Surrogate-model predictions

* Li(110) on a WC-terminated ζ-Fe2N-structured W2C(110) substrate: ML-r2SCAN+rVV10 (remark: this method has passed no lab check, and failed one on pairs that react) work of separation 2.72 J/m²
* hexagonal Zr2InN(0001)/cubic BaF2(111): ML-r2SCAN+rVV10 (remark: this method failed a lab check: work of separation) work of separation 0.58 J/m²
* Sc(0001) on a N-terminated TaN(0001) (tungsten carbide type) substrate: ML-r2SCAN+rVV10 (remark: this method has passed no lab check, and failed one on pairs that react) work of separation 7.25 J/m²
* P6/mmm MgB2(10-10) on Pmmm KAuO2(001): ML-r2SCAN+rVV10 (remark: this method failed a lab check: work of separation) work of separation 0.45 J/m²
* Sr(111) on a FeB-structured HfSi(111) substrate: ML-r2SCAN+rVV10 (remark: this method has passed no lab check, and failed one on pairs that react) work of separation 1.62 J/m²
* cubic FeNi3(111)/tetragonal NbPd3(112): ML-r2SCAN+rVV10 work of separation 4.2 J/m²
* Pm-3m NbIr3(111) on P42/mnm MgF2(101): ML-r2SCAN+rVV10 (remark: this method failed a lab check: work of separation) work of separation 1.17 J/m²
* cubic Co(100)/monoclinic SrGa4O7(110): ML-r2SCAN+rVV10 (remark: this method failed a lab check: work of separation) work of separation 1.34 J/m²
* monoclinic Nb6C5(021)/orthorhombic BaSiO3(001): ML-r2SCAN+rVV10 (remark: this method failed a lab check: work of separation) work of separation 1.56 J/m²
* rhombohedral CuRhO2(01-12)/hexagonal CuScO2(10-10): ML-r2SCAN+rVV10 work of separation 1.51 J/m²
* cubic Pd13Te3(100)/cubic Ir2P(100): ML-r2SCAN+rVV10 work of separation 3.52 J/m²
* hexagonal Re(10-10)/hexagonal Ti3AlC2(0001): ML-r2SCAN+rVV10 work of separation 5.38 J/m²
* Fm-3m NdSe(100) on I4/mmm PbF4(001): ML-r2SCAN+rVV10 (remark: this method failed a lab check: work of separation) work of separation 5.17 J/m²
* Fm-3m Ag(110) on Pa-3 RuS2(100): ML-r2SCAN+rVV10 (remark: this method failed a lab check: work of separation) work of separation 1.3 J/m²
* tetragonal Nb3B2(111)/tetragonal Zr2Ni(110): ML-r2SCAN+rVV10 work of separation 4.54 J/m²
* P63/mmc Tm(0001) on P63/mcm Hf5Ge3(0001): ML-r2SCAN+rVV10 work of separation 3.02 J/m²